Calculated results with some random noise added

- 2H-MoS2 in P63/mmc, Nb_Mo-H_i pair: approximate HSE06 binding energy (positive if they attract) (Nb_Mo(-1) + H_i(+1) → Nb_Mo–H_i(0)) 0.71 eV
- diamond cubic Si, Ge on Si's site next to interstitial H: approximate HSE06 neutral binding energy -0.51 eV
- argutite (GeO2), vacancy of Ge next to interstitial H: approximate HSE06 (remark: v_Ge–H_i can rearrange into a lower defect; v_Ge(-4) may not be converged; v_Ge can rearrange into a lower defect) binding energy for v_Ge(-4) + H_i(+1) → v_Ge–H_i(-3) 3.64 eV
- monoclinic ZrO2 in P21/c, Ta on the Zr sublattice paired with the Ca_Zr substitutional defect at nearest-neighbour distance: approximate HSE06 (remark: the host may rearrange around Ca_Zr–Ta_Zr(+1); the host may rearrange around Ca_Zr(0)) binding energy when E_F lies at the host's own trapped hole's level 0.01 eV
- wurtzite GaN, Ca_Ga substitutional defect and substitutional P on the N site on neighbouring sites: approximate HSE06 (remark: Ca_Ga–P_N can rearrange into a lower defect) stabilization energy of the pair in Ca_Ga(0) + P_N(0) → Ca_Ga–P_N(0) 0.49 eV
- monoclinic HfO2 in P21/c, substitutional N on the O site with the Cu interstitial as its nearest neighbour: approximate HSE06 binding energy (positive if they attract) (N_O(+2) + Cu_i(+2) → N_O–Cu_i(+4)) -0.44 eV
- tetragonal SrTiO3, Nb_Ti substitutional defect immediately neighbouring the H_i defect: approximate HSE06 (remark: sensitive to the host's soft mode; the perfect host can distort, which the reference lacks) binding energy for E_F pinned at the host's own trapped hole's level -0.15 eV
- 4H-SiC in P63mc, first-neighbour pair formed by B at a site normally held by C and an extra F atom between lattice sites: approximate HSE06 neutral binding energy 3.25 eV
- zinc-blende InP, O_P-P_In complex: approximate HSE06 binding energy (positive if they attract) (O_P(+1) + P_In(0) → O_P–P_In(+1)) 2.36 eV
- α-quartz SiO2, Ga on Si's site next to Ga on Si's site: approximate HSE06 binding energy (positive if they attract) (Ga_Si(0) + Ga_Si(0) → Ga_Si–Ga_Si(0)) 0.66 eV
- crystalline InGaZnO4, with Ga and Zn ordered in rows, nearest-neighbor pair of substitutional Mg on the Zn sublattice and Hf at an In site: approximate HSE06 fixed-charge binding energy (q = +1) 0 eV
- HfZrO4 in Pc, W on Hf's site next to a vacancy of Hf, an ordered alloy: approximate HSE06 (remark: W_Hf–v_Hf can rearrange into a lower defect; v_Hf can rearrange into a lower defect; a level of W_Hf–v_Hf may be missing) pair binding energy at total charge -3 0.92 eV
- sinoite (Si2N2O), C_N substitution next to N replacing an O atom: approximate HSE06 reaction energy gain for C_N(-1) + N_O(-1) → C_N–N_O(-2) -0.84 eV
- 2H-AlN, B on Al's site next to Ga on Al's site: approximate HSE06 binding energy (positive if they attract) (B_Al(+1) + Ga_Al(0) → B_Al–Ga_Al(+1)) 0.16 eV
- diamond, nearest-neighbor pair of a C vacancy and Al substituting for C: approximate HSE06 defect-pair binding energy for Al_C(0) + v_C(+1) → Al_C–v_C(+1) 7.22 eV
- α-Al2O3, single Ca atom replacing Al and one C atom in place of a host Al atom side by side: approximate HSE06 (remark: C_Al–Ca_Al(-6) can rearrange into a lower defect; C_Al–Ca_Al(-6) has rearranged away from the named sites; the host may rearrange around C_Al–Ca_Al(-6); C_Al–Ca_Al(-6) may not be converged; the host may rearrange around C_Al(-3)) fixed-charge binding energy (q = -6) 1 eV
- diamond-cubic Ge, As on Ge's site next to C on Ge's site: approximate HSE06 stabilization energy of the pair in As_Ge(+1) + C_Ge(0) → As_Ge–C_Ge(+1) -0.26 eV
- monoclinic Ga2O3, Si substituting for Ga immediately neighbouring the C_O substitutional defect: approximate HSE06 (remark: C_O–Si_Ga(+5) may not be converged; C_O(+5) may not be converged) Fermi-level-dependent binding energy at the host's own trapped hole's level -1.22 eV
- tetragonal rutile SnO2, Nb on the Sn sublattice as a nearest neighbour of a vacant Sn site: approximate HSE06 (remark: the host may rearrange around Nb_Sn–v_Sn(0); Nb_Sn–v_Sn can rearrange into a lower defect; v_Sn(0) can rearrange into a lower defect; the host may rearrange around v_Sn(0); v_Sn can rearrange into a lower defect) pair binding energy for a Fermi level at mid-gap 1.88 eV
- wurtzite ZnO in P63mc, S_O-H_i complex: approximate HSE06 binding energy (Fermi level at the conduction band's bottom) 0.23 eV
- h-BN, N_B-H_i complex: approximate HSE06 binding energy (positive if they attract) (between neutral defects) 2.09 eV
- 2H-WSe2, Se monovacancy adjacent to a vacant Se site: approximate HSE06 binding energy of the pair in charge state -1 0.86 eV
- rutile TiO2, substitutional Nb on the Ti sublattice next to a H interstitial: approximate HSE06 (remark: sensitive to the host's soft mode) binding energy for Nb_Ti(+1) + H_i(+1) → Nb_Ti–H_i(+2) 0.05 eV
- cubic BAs, V_B-H_i pair: approximate HSE06 binding energy for all-neutral constituents 3.19 eV
- zinc-blende GaAs, V_Ga defect and one O atom in place of a host As atom side by side: approximate HSE06 (remark: v_Ga can rearrange into a lower defect) reaction energy gain for O_As(+1) + v_Ga(-1) → O_As–v_Ga(0) 1.6 eV
- CuAu-I ordered InGaAs2 in P-4m2, Si at a site normally held by In directly beside a single Be atom replacing Ga, an ordered alloy: approximate HSE06 binding energy (positive if they attract) (Fermi level at the conduction band's bottom) -0.25 eV
- MgO in Fm-3m, boron on the magnesium site next to a vacant oxygen site: approximate HSE06 (remark: B_Mg–v_O can rearrange into a lower defect) reaction energy gain for B_Mg(+1) + v_O(+2) → B_Mg–v_O(+3) 0.34 eV
- cubic Y2O3 in Ia-3, Hf substituting for Y paired with a single O vacancy at nearest-neighbour distance: approximate HSE06 binding energy (attraction positive) for Hf_Y(+1) + v_O(+1) → Hf_Y–v_O(+2) -0.4 eV